Estimates for ideal, clean interfaces

Fd-3m Ge(111) on a Pnma SnSe(100) substrate by surrogate r2SCAN+rVV10 => ideal work of separation 0.82 J/m^2